Li₄Zr₄Si₄Ir₃Ru [Pmm2] was studied in ML-DFT (r2SCAN), where its conduction-band effective mass equals 1.1 m₀.
Within ML-r2SCAN+rVV10, HgC₄N₂H₄Br₂ [P2₁] is found to have a conduction-band effective mass of 2.3 m₀.
Within ML-r2SCAN+U, Tl₂CrO₃ [C222] is found to have a conduction-band effective mass of 1.2 m₀.
Within ML-DFT (r2SCAN), SrCa(HAsO₄)₂ [P2₁/c] is found to have a conduction-band effective mass of 0.5 m₀.
AgCuWTe₄ [I222] was studied in ML-r2SCAN+rVV10, where its conduction-band effective mass equals 1.0 m₀.
Within ML-r2SCAN+U, CrH₂P₃O₁₀ [P2₁/c] is found to have a conduction-band effective mass of 22 m₀.
Sn₃PuO₈ [R3̄m] was studied in ML-DFT (r2SCAN), where its conduction-band effective mass equals 7 m₀.
Rb4Na3ScPo5 [Fmm2] was studied in ML-r2SCAN+rVV10, where its conduction-band effective mass equals 0.6 m₀.